Machine-learning estimates, not calculations

{"formula": "Pbcn V2C(010) on P-3c1 Mg4Nb2O9(0001)", "xc": "ML-r2SCAN+rVV10", "remark": "this method failed a lab check: work of separation", "work of separation [J/m^2]": 1.9}
{"formula": "V3S(110) [I-42m] on FeRh(100) [Pm-3m]", "xc": "ML-r2SCAN+rVV10", "work of separation [J/m^2]": 3.78}
{"formula": "ZrNi3(10-11) [P6_3/mmc] on Pa(101) [I4/mmm]", "xc": "ML-r2SCAN+rVV10", "work of separation [J/m^2]": 5.35}
{"formula": "P-43m Cu3VSe4(100) on Cmc21 Ca3Ti2O7(100)", "xc": "ML-r2SCAN+rVV10", "work of separation [J/m^2]": 0.99}